Machine-learning estimates, not calculations

cubic diamond (carbon), substitutional O impurity next to Li at an interstitial site (O(C)–Li(i)) by ML-HSE06 => binding energy of the complex for O(C)[-1] + Li(i)[0] → (O(C)-Li(i))[-1] (energy released on pairing) 5.31 eV
bixbyite indium oxide (space group Ia-3), S substitutional on O next to a Te substitutional on O (SO–TeO) by ML-predicted HSE06 => binding energy of the complex for neutral defects (energy released on pairing) 0.36 eV
HZO (space group Pc), Hf on the Zr site next to a P substitutional on O (HfZr–PO), ordered alloy structure by surrogate HSE06 => binding energy of the complex for neutral defects (energy released on pairing) 0.22 eV
alpha-calcium fluoride, Ba substitutional on Ca next to a Na substitutional on Ca (BaCa–NaCa) by ML-HSE06 => binding energy of the complex for Ba(Ca)[0] + Na(Ca)[0] → (Ba(Ca)-Na(Ca))[0] (energy released on pairing) 0.53 eV
tungstenite (tungsten disulfide) (space group P63/mmc), F substitutional on S next to a Mg substitutional on W (FS–MgW) by surrogate HSE06 => binding energy of the complex for F(S)[0] + Mg(W)[-2] → (F(S)-Mg(W))[-2] (energy released on pairing) 2.18 eV
hafnium oxide (space group Pca21), Na substitutional on Hf next to Cu at an interstitial site (Na(Hf)–Cu(i)) by ML-predicted HSE06 => binding energy of the complex for Na(Hf)[-3] + Cu(i)[-1] → (Na(Hf)-Cu(i))[-4] (energy released on pairing) 0.2 eV
diamond cubic Si (space group Fd-3m), P on Si's site next to interstitial Co by estimated HSE06 => binding energy of the complex for P(Si)[+1] + Co(i)[0] → (P(Si)-Co(i))[+1] (energy released on pairing) -0.05 eV
α-quartz SiO2 (space group P3221), Lu on Si's site next to interstitial F by ML-predicted HSE06 => binding energy of the complex for E_F at the CBM (energy released on pairing) -0.22 eV
zinc-blende boron arsenide, As on the B site next to a P substitutional on B (AsB–PB) by ML-estimated HSE06 => binding energy of the complex for As(B)[0] + P(B)[0] → (As(B)-P(B))[0] (energy released on pairing) 0.39 eV
3C-SiC (space group F-43m), Al on Si's site next to Cl on C's site by ML-HSE06 => binding energy of the complex for Al(Si)[-1] + Cl(C)[+3] → (Al(Si)-Cl(C))[+2] (energy released on pairing) 2.11 eV
baddeleyite (zirconia), Sc substitutional on Zr next to Ni at an interstitial site (Sc(Zr)–Ni(i)) by ML-predicted HSE06 => binding energy of the complex for Fermi level at the host's own trapped hole's level (energy released on pairing) 0.48 eV
indium phosphide, Ag substitutional on In next to a Ga substitutional on In (AgIn–GaIn) by ML-predicted HSE06 => binding energy of the complex for Ag(In)[-1] + Ga(In)[0] → (Ag(In)-Ga(In))[-1] (energy released on pairing) 0.06 eV
IGZO (space group P2/m), As substitutional on Ga next to a Sn substitutional on Ga (AsGa–SnGa), ordered alloy structure by ML-HSE06 => binding energy of the complex for E_F at the VBM (energy released on pairing) -0.68 eV
C-type scandium oxide, C substitutional on O next to a Zr substitutional on Sc (CO–ZrSc) by ML-HSE06 => binding energy of the complex for C(O)[+2] + Zr(Sc)[+1] → (C(O)-Zr(Sc))[+3] (energy released on pairing) -0.31 eV
diamond-cubic Ge (space group Fd-3m), interstitial Na next to interstitial O by ML-HSE06 => binding energy of the complex for neutral defects (energy released on pairing) 0.37 eV
alpha-alumina, Hf substitutional on Al next to a Mn substitutional on Al (HfAl–MnAl) by ML-estimated HSE06 => binding energy of the complex for Hf(Al)[0] + Mn(Al)[-1] → (Hf(Al)-Mn(Al))[-1] (energy released on pairing) 1.11 eV